Estimates for ideal, clean interfaces

TaN(10-10) (P-6m2)/hexagonal K3As(10-11) interface | estimated r²SCAN+rVV10 (remark: this method failed a lab check: work of separation) | work of separation: 0.79 J/m²
Pm-3m Ti3InN(100) on Fm-3m ThN(100) | estimated r²SCAN+rVV10 | work of separation: 2.3 J/m²
Zn(0001)/MoN-terminated MoN(11−20) | estimated r²SCAN+rVV10 (remark: this method has passed no lab check, and failed one on pairs that react) | work of separation: 2.08 J/m²
rhombohedral Bi(0001)/orthorhombic SiS2(010) interface | estimated r²SCAN+rVV10 (remark: this method failed a lab check: work of separation) | work of separation: 0.23 J/m²
hexagonal Ti3AlC2(0001)/monoclinic MoO2(010) interface | estimated r²SCAN+rVV10 | work of separation: 3.91 J/m²
Cmcm CrB(010) on P63/mmc Ti3Al(10-10) | estimated r²SCAN+rVV10 | work of separation: 5.36 J/m²
P63mc Ru7B3(10-10) on P63/mmc Ti3Al(10-10) | estimated r²SCAN+rVV10 | work of separation: 5.84 J/m²
P63/mmc Tc(0001) on Fm-3m PbTe(100) | estimated r²SCAN+rVV10 (remark: this method failed a lab check: work of separation) | work of separation: 1.98 J/m²
Ni(111)/PbO(001) | estimated r²SCAN+rVV10 (remark: this method failed a lab check: a work of adhesion's change between two substrates) | work of separation: 1.13 J/m²
Pnma NiGe(011) on P-3m1 SrMg2As2(10-11) | estimated r²SCAN+rVV10 (remark: this method failed a lab check: work of separation) | work of separation: 1.1 J/m²
Pt3Sn(111) on Hf-ended HfB2(0001) (aluminium diboride structure) | estimated r²SCAN+rVV10 (remark: this method has passed no lab check, and failed one on pairs that react) | work of separation: 5.07 J/m²
Fd-3m Bi2Ir2O7(100) on C2/m NbTe2(10-1) | estimated r²SCAN+rVV10 | work of separation: 0.59 J/m²
rhombohedral Pt3Te4(0001)/hexagonal CoSn(0001) interface | estimated r²SCAN+rVV10 | work of separation: 1.52 J/m²
Im-3m Li(100) on P63/mmc Mg(0001) | estimated r²SCAN+rVV10 | work of separation: 1.02 J/m²
trigonal CaZn2P2(10-11)/rhombohedral InF3(01-12) interface | estimated r²SCAN+rVV10 | work of separation: 0.79 J/m²
monoclinic CuAl(11-2)/trigonal Sc2C(01-11) interface | estimated r²SCAN+rVV10 | work of separation: 2.67 J/m²
hexagonal Ta5N6(0001)/W(100) (Im-3m) interface | estimated r²SCAN+rVV10 | work of separation: 2.97 J/m²
P42/mnm SnO2(101) on P-3m1 CaMg2Sb2(10-11) | estimated r²SCAN+rVV10 | work of separation: 1.41 J/m²
cubic TiRe(110)/rhombohedral KLaTe2(0001) interface | estimated r²SCAN+rVV10 (remark: this method failed a lab check: work of separation) | work of separation: 0.4 J/m²
P63/mmc Nd(0001) on I4/mmm Ca4P2O(110) | estimated r²SCAN+rVV10 (remark: this method failed a lab check: work of separation) | work of separation: 0.98 J/m²
orthorhombic ScAlN2(100) [wurtzite (11-20)]/cubic Mg2GeO4(111) interface | estimated r²SCAN+rVV10 | work of separation: 2.55 J/m²
monoclinic MoO2(10-1)/tetragonal CuBSe2(110) interface | estimated r²SCAN+rVV10 (remark: this method failed a lab check: work of separation) | work of separation: 1.39 J/m²
Fd-3m LaRu2(111) on Pmmn TaNi3(010) | estimated r²SCAN+rVV10 | work of separation: 3.87 J/m²
hexagonal ZrTe(10-10)/tetragonal Cu2CdGeTe4(001) interface | estimated r²SCAN+rVV10 (remark: this method failed a lab check: work of separation) | work of separation: 0.36 J/m²